# Output of a DFT surrogate for known or invented materials (not first-principles results)

We ran ML-r2SCAN+rVV10 on CoSi$_{2}$ (111) (Fm-3m) on Nb$_{2}$O$_{5}$ (100) (C2/c) and found that its interfacial dipole shift is 0.3 eV.

When a substitutional iodine impurity at the selenium site (I$_{\mathrm{Se}}$) in monoclinic Sb1 Se3 Y1 in P2$_{1}$/m is calculated with ML-HSE06 (remark: further charges may be stable), the charge-state transition level (+/0) under the CBM is 0.1 eV.

When Zn3Rh2Ge3O12 in Ia-3d is calculated with ML-r²SCAN, the lattice vibrational free energy at 600 K is -39 meV atom⁻¹.

When orthorhombic Cs3 Ga1 O12 Sn8 in Cmcm is calculated with ML-r2SCAN+rVV10, the width of the widest forbidden frequency range between phonon bands is 70 cm-1.